ML-r2SCAN predicts that TlCu2 in Fd-3m, no. 227 has a ΔE_f of 0.2 eV/atom.
ML-r2SCAN predicts that Ag6InBi in R-3m, no. 166 has a ΔE_f of 0.1 eV/atom.
ML-r2SCAN+U gives ZnTaF6 in C2/c, no. 15 a ΔE_f of -3.1 eV/atom.
ML-r2SCAN+rVV10 predicts that RbInHfTeS6 in C2 has a ΔE_f of -1.0 eV/atom.